Neural-network predictions for possibly hypothetical materials (not calculations).

When the (01-12) surface of Mo7Ni (space group R-3m) is calculated with ML-r2SCAN, the DFT-r2SCAN adsorption energy of atomic oxygen is -1.95 eV. When the (111) surface plane of Ir$_{3}$CuGa$_{4}$ (space group P4/mmm, #123) is calculated with ML-RPBE, the ΔE_N (RPBE) is 0.69 eV.